Estimated by a model fitted to DFT

ML-predicted HSE06 hybrid DFT gives the O–Li complex (O_i–Li_Hf) in monoclinic hafnium oxide a binding energy (positive if they attract) (Li_Hf(-3) + O_i(-2) → Li_Hf–O_i(-5)) of -0.7 eV.
ML-predicted HSE06 hybrid DFT gives the Zn–Te complex (ZnAl–TeO) in sapphire (alumina) (remark: shallow levels aren't counted) a transition level above valence band (+5/+4) of 0.03 eV.